Approximate values from a learned model for possibly hypothetical materials (not calculations):

With ML-r2SCAN+rVV10, we obtain for P63/mmc Lu(0001) on I4122 CdAs2(110), fit 2 (remark: this method failed a lab check) a separation work of 2.8 J/m2.

Calculations on P63/mmc Ti(0001) on Fd-3m YRh2(111) with ML-r2SCAN+rVV10 (remark: this method failed a lab check) yield a separation work of 4.3 J/m2.

Calculations on orthorhombic Cu₂GeTe₃(010) on top of orthorhombic Sr₂In₂O₅(100) with ML-r2SCAN+rVV10 (remark: this method failed a lab check) yield a separation work of 1.4 J/m2.

With ML-r2SCAN+rVV10, we obtain for Ia-3 Sc2O3(110) on P3121 AlAsO4(01-12) (remark: this method failed a lab check) a separation work of 1.8 J/m2.

Calculations on orthorhombic NiSb₂(010) on top of tetragonal W₂B(101) with ML-r2SCAN+rVV10 (remark: this method failed a lab check) yield a separation work of 2.8 J/m2.

Calculations on cubic MgAg(100) on top of orthorhombic YSi(001) with ML-r2SCAN+rVV10 (remark: this method failed a lab check) yield a separation work of 1.8 J/m2.

Calculations on cubic HoHg(110) on top of rhombohedral MgCN₂(011̄2), fit 2 with ML-r2SCAN+rVV10 (remark: this method failed a lab check) yield a separation work of 0.9 J/m2.

With ML-r2SCAN+rVV10, we obtain for tetragonal V₅Si₃(100) on top of tetragonal Cu₂HgSiTe₄(001) (remark: this method failed a lab check) a separation work of 2.7 J/m2.

Calculations on P41212 TeO2(101) on P3221 SiO2(10-10) with ML-r2SCAN+rVV10 (remark: this method failed a lab check) yield a separation work of 2.4 J/m2.

Calculations on W(110) (Im3̄m) on top of orthorhombic PtF₄(100), fit 2 with ML-r2SCAN+rVV10 (remark: this method failed a lab check) yield a separation work of 4.4 J/m2.

With ML-r2SCAN+rVV10, we obtain for Cmcm InPO4(011) on P-4m2 AlInP2(100) [zincblende (110)], fit 2 (remark: this method failed a lab check) a separation work of 1.3 J/m2.

Calculations on cubic HoTl(110) on top of cubic ZnSe(110) with ML-r2SCAN+rVV10 (remark: this method failed a lab check) yield a separation work of 1.4 J/m2.

With ML-r2SCAN+rVV10, we obtain for monoclinic Ba₂TiO₄(001) on top of hexagonal CdBr₂(0001) [4H polytype] (remark: this method failed a lab check) a separation work of 0.2 J/m2.

With ML-r2SCAN+rVV10, we obtain for cubic Mg₂GeO₄(110) on top of orthorhombic Sc₂S₃(001) (remark: this method failed a lab check) a separation work of 1.6 J/m2.

With ML-r2SCAN+rVV10, we obtain for Fm-3m KCl(110) on P-4m2 CdZnTe2(100) [zincblende (110)] (remark: this method failed a lab check) a separation work of 0.3 J/m2.

With ML-r2SCAN+rVV10, we obtain for cubic FeCo(110) on top of hexagonal LiNbO₂(0001) (remark: this method failed a lab check) a separation work of 1.0 J/m2.